{"formula": "Mg2GaPt7Rh", "sg": "Cm, No. 8", "xc": "ML-r2SCAN, quasi-harmonic to first order", "mean linear thermal expansion at 300 K by r2SCAN [10⁻⁶/K]": 10.1}
{"formula": "crystalline Au3Mo/amorphous HfO2 stack", "xc": "ML-r²SCAN", "remark": "a learned potential made the glass", "unrelaxed work of separation [J/m²]": 1.31}
{"formula": "Ca2Pt3AuCo4", "sg": "P-4m2, No. 115", "xc": "ML-r²SCAN", "formation energy [eV/atom]": -0.37}
{"formula": "RuSc/amorphous HfO2 stack, with 2 O/nm² at the interface", "xc": "ML-r²SCAN", "remark": "a learned potential made the glass", "unrelaxed work of separation [J/m²]": 4.02}
{"formula": "KLi2Bi", "sg": "Pmmn, No. 59", "xc": "ML-r2SCAN+rVV10", "shear modulus [GPa]": 11.5}
{"formula": "TiP2S8", "sg": "P-4n2, No. 118", "xc": "ML-r²SCAN", "shear modulus [GPa]": 6.3}
{"formula": "Mn3H4ON2S", "sg": "P-1, No. 2", "xc": "ML-r2SCAN+rVV10", "hole mass [m_e]": 3.8}
{"formula": "ScTi4SiGe", "sg": "Imm2, No. 44", "case": "neutral missing Ti atom, Ti-rich", "xc": "ML-r²SCAN", "formation energy [eV]": 1.91}
{"formula": "KSb(PO4)2", "sg": "R-3, No. 148", "xc": "ML-r²SCAN", "hole mass [m_e]": 4.8}
{"formula": "melt-quenched amorphous yttrium aluminum oxide (Al/(Y+Al) = 0.28)", "xc": "ML-r2SCAN+rVV10", "remark": "a learned potential made the glass", "Young's modulus [GPa]": 116}
{"formula": "crystalline Si on amorphous Al2O3 with 7 O/nm² between them", "xc": "ML-r²SCAN", "remark": "a learned potential made the glass", "unrelaxed work of separation [J/m²]": 2.22}
{"formula": "Bi2InO4Cl", "sg": "P4/mmm, No. 123", "case": "Sn incorporated on the In sublattice, in the growth that favours it most", "xc": "ML-r2SCAN with HSE06 band edges", "remark": "further charges may be stable", "formation energy with Fermi level in mid gap [eV]": -0.89}
{"formula": "NbN(100)/monolayer SnSe2 contact", "xc": "ML-r2SCAN+rVV10", "unrelaxed work of separation [J/m²]": 2.34}
{"formula": "Re3Zr/amorphous ZrO2 stack, with 2 O/nm² at the interface", "xc": "ML-r²SCAN", "remark": "a learned potential made the glass", "unrelaxed work of separation [J/m²]": 3.87}
{"formula": "K3YGaTe2S4", "sg": "I4/m, No. 87", "case": "neutral missing K atom, K-rich", "xc": "ML-r²SCAN", "formation energy [eV]": 3.52}
{"formula": "Mn3Co5", "sg": "Cmmm", "case": "(100) surface", "xc": "ML-r²SCAN", "work function [eV]": 4.09}